Predictions of a model fitted to DFT (not simulated directly):

Calculations on Al2RhLi [Fm-3m] with ML-DFT-r2SCAN yield a room-temperature resistivity of 8.1 μΩ·cm. Calculations on Sc2NC9 [Amm2] with ML-DFT-r2SCAN yield a room-temperature resistivity of 19.4 μΩ·cm. Calculations on Sc2Sb [P1] with ML-DFT-r2SCAN yield a room-temperature resistivity of 111 μΩ·cm. With ML-DFT-r2SCAN, we obtain for V3Hf4Ge2C4 [P6_3/mmc] a room-temperature resistivity of 43.6 μΩ·cm. With ML-DFT-r2SCAN, we obtain for HfBC [P-6m2] a room-temperature resistivity of 15.0 μΩ·cm. With ML-DFT-r2SCAN, we obtain for Sc3Fe2 [P-3m1] a room-temperature resistivity of 67 μΩ·cm. Calculations on MnCoPtSi [F-43m] with ML-DFT-r2SCAN yield a room-temperature resistivity of 13.5 μΩ·cm. With ML-DFT-r2SCAN, we obtain for Ba3Ge2N2 [P21/m] a room-temperature resistivity of 64 μΩ·cm. Calculations on InCu2Y2 [Cmmm] with ML-DFT-r2SCAN yield a room-temperature resistivity of 33.9 μΩ·cm. With ML-DFT-r2SCAN, we obtain for Ti4OSr3 [Pm-3m] a room-temperature resistivity of 89 μΩ·cm. With ML-DFT-PBEsol, we obtain for AlPd3 [Pm-3m] a room-temperature resistivity of 14.5 μΩ·cm. With ML-DFT-r2SCAN, we obtain for Hf5SnSb3 [P63/mcm] a room-temperature resistivity of 61 μΩ·cm. With ML-PBEsol + SOC, we obtain for CaRhPdIn [F-43m] a room-temperature resistivity of 13.4 μΩ·cm. Calculations on Rh2NiSe4 [Fd-3m] with ML-DFT-r2SCAN yield a room-temperature resistivity of 106 μΩ·cm. Calculations on Ni3Ce [Pm-3m] with ML-PBEsol + SOC yield a room-temperature resistivity of 19.9 μΩ·cm. Calculations on TiTa2Zr2LaB8 [Pm] with ML-DFT-r2SCAN yield a room-temperature resistivity of 20.9 μΩ·cm.